Estimates for ideal, clean interfaces

## P4/mmm MnPd(001) on P63/mmc Tc(10-10)
ML-r2SCAN+rVV10 results
work of separation W$_{sep}$: 4.48 J/m2

## rhombohedral barium hexafluorosilicate (11-20) covered by rhombohedral calcium hexafluoroplatinate (01-12)
ML-r2SCAN+rVV10 results
work of separation W$_{sep}$: 0.32 J/m2

## cubic Na$_{3}$OCl(100) covered by tetragonal Ca$_{4}$Bi$_{2}$O(001)
ML-r2SCAN+rVV10 results
work of separation W$_{sep}$: 0.88 J/m2

## tetragonal trinickel phosphide (100) covered by cubic TiIr$_{3}$(100)
ML-r2SCAN+rVV10 results
work of separation W$_{sep}$: 4.56 J/m2

## tetragonal copper indium sulfide (110) covered by rhombohedral barium orthovanadate (01-12)
ML-r2SCAN+rVV10 results
work of separation W$_{sep}$: 0.85 J/m2

## Pm-3m KMgF3(110) on R3m MoS2(0001)
ML-r2SCAN+rVV10 results
work of separation W$_{sep}$: 0.25 J/m2

## trigonal silicon nitride (10-10) covered by orthorhombic calcium zirconate (001)
ML-r2SCAN+rVV10 results
work of separation W$_{sep}$: 4.01 J/m2

## hexagonal CoSn(10-10) covered by cubic YZn(111)
ML-r2SCAN+rVV10 results
work of separation W$_{sep}$: 3.07 J/m2